Values estimated by a neural network for possibly hypothetical materials (not first-principles results)

ML-r²SCAN+rVV10 with HSE06 band edges predicts that the Pb(111)–Sr-ended SrSnO3(010) interface has a barrier height ΦBn of 0.58 eV.
ML-r²SCAN+rVV10 with HSE06 band edges predicts that the Mo(110)–corundum-type In2O3(11−20) interface has a barrier height ΦBn of -0.74 eV.